Estimates for ideal, clean interfaces

Calculations on hexagonal Dy(10-10) on a cubic CoGa(111) substrate with ML-r2SCAN+rVV10 yield a work of separation of 3.83 J/m².